Estimates, from a fitted model

For each compound: ML-estimated melting point [K]; ML-estimated atomic volume Ω [Å³]; ML-estimated Debye temperature [K]
CeHo3Ag6S9: 1446 21.5 220
Ti7P4: 2229 14.75 480
GdNi4: 1669 14.01 330
SiH4SN2: 639 11.71 340
LiV2Pb2ClO11: 956 14.32 280
Ag2HgGeS4: 1094 22.7 200
Tl3SbO3: 760 21.2 140
TaZnNi: 1535 14.03 340
VCu (space group P4/nmm): 1397 12.77 410
Mn6Mo5P6: 1805 12.68 520
NaAg: 626 22.9 170
Ho4Ga16Co3: 1337 17.32 360
F3LiPb: 923 12.40 290
ErTlS3: 1239 24.7 200
ScY3O6: 2590 14.07 520
Cs3CeI6: 915 52.5 99